Values estimated by a neural network for materials that may not exist (not calculations).

Mg3 Mn2 O7 (Cmc2_1) / ML-r2SCAN+U / bulk modulus B: 188 GPa
Fm-3m RbF(100) on Fm-3m ThO2(110) / ML-r2SCAN+rVV10 with HSE06 band edges / valence-band offset (RbF minus ThO2): -2.76 eV